formula; symmetry; theory; Im ε_inter at ħω = 5 eV
K2 Mg1 Na1 P4 Zn4; I-4m2; ML-r²SCAN; 9.0
Fe2 Tm3 Zn9; Immm; ML-r²SCAN; 7.61
Cu1 Mo1 Nb4; C2/m; ML-r²SCAN; 15.6
La1 Pt2; Fd-3m; ML-r²SCAN; 8.9
Hf2 Ni1 Zr3; Cmmm; ML-r²SCAN; 8.8
Ag7 Pt2; P-62m; ML-r²SCAN; 4.17
Al4 Co5 Nb1; P4/mmm; ML-r²SCAN; 9.6
In6 Mg5 Ti1; I4/mmm; ML-r²SCAN; 2.57
Au1 Zr4; I4/m; ML-r²SCAN; 7.92
Ta3 V1 W4; P4/mmm; ML-r²SCAN; 20.5
Al12 Hf9 Ir4 Ru8 Zr3; Pm; ML-r²SCAN; 11.5
La6Ti9Ni2Ir3Os5; C2/m; ML-r²SCAN; 10.5
As1 Sc5 Te5; Fmmm; ML-r²SCAN; 7.98
La2Ni3GaSi4; P-4m2; ML-r²SCAN; 10.3
Sc2Si3Al3; Pmmm; ML-r²SCAN; 10.3
LaYInGa; F-43m; ML-r²SCAN; 5.61
BaSrNiMg; R3m; ML-r2SCAN+rVV10; 1.62
Cr3TiAu2; Cmmm; ML-r²SCAN; 7.64
Hf2 Pd1 Sn16; R3m; ML-r²SCAN; 5.72
In5 La4 O10 Y6; C2/m; ML-r²SCAN; 3.79
C32 Nb7 Sc3 V1 Zr21; Cmmm; ML-r²SCAN; 10.5
Pd1 Zn1 Zr2; P4/mmm; ML-r²SCAN; 9.5
C1 N15 Sc8 Zr15; P2_1; ML-r²SCAN; 7.18
Al1 Pt11 Zr1; C2/m; ML-r²SCAN; 7.00
Al4 C6 Hf3; R-3m; ML-r²SCAN; 8.6
Pb1 Ru3; Immm; ML-r²SCAN; 9.0
Co4 Ho1 Ni1; P-6m2; ML-r²SCAN; 6.17
Ac2Cu3Ga; P321; ML-r²SCAN; 6.17
Pt7 Sr4; C222; ML-r²SCAN; 6.04
Sr2PdPt4Sb3; P-4m2; ML-r²SCAN; 6.20
Ti4CuNiP8; Cm; ML-r²SCAN; 12.6
Hf12Mg2AlSn3; P-62m; ML-r²SCAN; 8.30